Rough figures, taken from calculations and perturbed at random

[approximate r2SCAN] GaP, +2 state of Ca in interstitial configuration, zinc-blende: energy barrier for diffusion (excluding formation) (in all three dimensions) = 1.38 eV
[approximate HSE06] wurtzite BeO in P63mc, B_Be-V_Be complex: binding energy (positive if they attract) (B_Be(+1) + v_Be(-2) → B_Be–v_Be(-1)) = 1.69 eV
[approximate HSE06] zinc-blende GaAs in F-43m, B_Ga-V_Ga complex (remark: B_Ga–v_Ga can rearrange into a lower defect; v_Ga can rearrange into a lower defect): binding energy for E_F pinned at the valence band's top = 0.15 eV
[approximate HSE06] θ-Al2O3, F in place of one O atom next to a vacancy on the O site: location of ε(+3/+1) above the valence band edge = 2.99 eV
[approximate HSE06] wurtzite AlN, zinc atom occupying an aluminum site beside a Zn_Al substitution: location of ε(+1/0) above the valence band edge = 0.07 eV
[approximate HSE06] rhombohedral LaAlO3, substitutional F on the O site and the Mg_Al substitutional defect on neighbouring sites: pair binding energy (F_O(+1) + Mg_Al(+1) → F_O–Mg_Al(+2)) = 0.42 eV
[approximate HSE06] InGaZnO4 in P2/m, nearest-neighbour configuration of Zn on the Ga sublattice and a single In vacancy, an ordered alloy (remark: Zn_Ga–v_In(+1) can rearrange into a lower defect; the host may rearrange around Zn_Ga–v_In(+1); a lower state of Zn_Ga–v_In(+1) may be missing; Zn_Ga–v_In(0) can rearrange into a lower defect; the host may rearrange around Zn_Ga–v_In(0); Zn_Ga–v_In can rearrange into a lower defect): transition level above valence band (+1/0) = 0.16 eV
[approximate HSE06] o-HfO2 in Pca21, N occupying one O site and the N_O substitutional defect on neighbouring sites (remark: N_O–N_O(+4) may not be converged): energy of the +4/+3 transition above the valence band top = 0.9 eV